MgAl2O4(111) [Fd-3m]/SnO2(100) [P4_2/mnm] by ML-r2SCAN+rVV10 with HSE06 band edges → VBO (MgAl2O4 relative to SnO2) 1.33 eV